These calculated values have been blurred a little, so none is exact.

Next is nitrogen interstitial migration in β-Ga₂O₃ (+3 charge state), where approximate r2SCAN puts the upper bound on the migration barrier (within the (2 0 -1) plane) at about 1.9 eV.
In this work, the upper bound on the migration barrier (in all three dimensions) for germanium interstitial migration in corundum Al₂O₃ (neutral) at the approximate r2SCAN level is 2.27 eV.
Modelling N migration by the interstitial mechanism in YOF (R-3m, rhombohedral, charge -3) (remark: In r2SCAN a form with the displaced host atom further from the guest, or the host further rearranged, lies up to 0.5 eV below the lowest compact form; In r2SCAN the search met a form with two or more host atoms on other elements' sites, 1.3 eV under the path's top) with approximate r2SCAN, one finds that the upper bound on the migration barrier (in all three dimensions) is 2.38 eV.
If approximate r2SCAN is used for manganese interstitial migration in rutile SnO₂ (+2 charge state, unpaired electrons: 5), the resulting upper bound on the migration barrier (in all three dimensions) is about 1.35 eV.
For reference, the approximate r2SCAN upper bound on the migration barrier (in all three dimensions) for Br migration by the interstitial mechanism in SnO2 (P42/mnm, rutile, charge +1) is about 0.53 eV.
Going by approximate r2SCAN, the upper bound on the migration barrier (in all three dimensions) for diffusion of nitrogen-site oxygen via nitrogen vacancies in GaN (+2 charge state) (remark: The guest and the vacancy have formal charges of one sign, so they may repel, and be kept together only by the definition) should be 4.41 eV.
For the upper bound on the migration barrier (in all three dimensions) for boron interstitial migration in rutile TiO₂ (+3 charge state), the approximate r2SCAN value is 2.34 eV.
At the approximate r2SCAN level, the upper bound on the migration barrier (within the (0 1 0) plane) for diffusion of hafnium-site scandium via hafnium vacancies in polar orthorhombic HfO₂ (-5 charge state) (remark: The guest and the vacancy have formal charges of one sign, so they may repel, and be kept together only by the definition; The r2SCAN search in 96 sites also met a path whose top is at only about 2.2 eV) is 3.01 eV.
Within the approximate r2SCAN approximation, the upper bound on the migration barrier (in all three dimensions) for tin interstitial migration in β-Ga₂O₃ (+2 charge state) takes the value 2.3 eV.
The short answer is that the approximate r2SCAN upper bound on the migration barrier (within the (1 0 0) plane) for gallium interstitial migration in θ-Al₂O₃ (+3 charge state) is 2.06 eV.
The approximate r2SCAN result for the upper bound on the migration barrier (within the (0 1 0) plane) of hydrogen interstitial migration in ordered ferroelectric HfZrO₄ (-1 charge state) is 2.02 eV.
The predicted upper bound on the migration barrier (within the (1 0 0) plane) for As migration by the interstitial mechanism in Si2N2O (Cmc21, orthorhombic, charge -1), using approximate r2SCAN, is about 2.7 eV.
Approximate r2SCAN puts the upper bound on the migration barrier (in all three dimensions) for Li migration by the interstitial mechanism in YOF (R-3m, rhombohedral, charge +1) (remark: The lowest form's or the saddle's largest moves, in the smaller cell and then in HSE06, add up to over 0.8 Å, so HSE06's value is less sure) at about 2.1 eV.
Approximate r2SCAN puts the upper bound on the migration barrier (in all three dimensions) for boron interstitial migration in GaN (+1 charge state) at about 1.90 eV.
Method: approximate r2SCAN; property: upper bound on the migration barrier (in all three dimensions); structure: diffusion of tin-site tungsten via tin vacancies in rutile SnO₂ (-2 charge state); value: 5.81 eV.
The table lists the approximate r2SCAN upper bound on the migration barrier (in all three dimensions) for diffusion of oxygen-site nitrogen via oxygen vacancies in hexagonal La₂O₃ (+1 charge state) as 1.0 eV.
